# ML estimates (not simulated directly)

We ran ML-r2SCAN+rVV10 on a learned potential's paths on V_Se migration in radium selenide in Fm-3m, No. 225 (ion charge: -2, path: the easiest) and found that its migration energy barrier is 1.54 eV. When Cd₁₂MnTa₂Mg₅O₂₃ in C2/c, No. 15 is calculated with ML-r2SCAN, with HSE06's ε∞, the static dielectric constant ε_0 is 16.6. We ran ML-DFT (r2SCAN) on SrSe₂(101) in Pnnm, No. 58 and found that its ionization potential is 4.64 eV. When LuIr₂ (111) (Fd-3m) deposited on In₄Sn₃O₁₂ (001) (P-1) is calculated with ML-r2SCAN+rVV10 with HSE06 band edges (remark: this method failed a lab check), the n-type Schottky barrier is -0.59 eV.